LaTi10O15 (space group Cmce, #64) | ML-hybrid DFT (HSE06) | predicted band gap Eg: 0.83 eV
ordered Rb1.5K0.5RuO4 (space group P-3m1, #164) | ML-hybrid DFT (HSE06) | predicted band gap Eg: 2.65 eV